| Compound | Space group | Theory | Result |
|---|---|---|---|
| Cu2P2O7 | C2/c | ML-r²SCAN and HSE06 | band strength A of the most intense IR absorption 2083 km/mol |
| C12H14CoF2N2O8 | C2/m | ML-r²SCAN+rVV10 shifted to the HSE06 gap | n∞ 1.6 |